Machine-learning estimates, not calculations

1. La (111) (Fm-3m) on Co2Al9 (001) (P21/c): surrogate r2SCAN+rVV10 work of separation 2.56 J/m²
2. P-43m Cu3TaSe4(110) on Pnma LaFeO3(100): surrogate r2SCAN+rVV10 work of separation 0.82 J/m²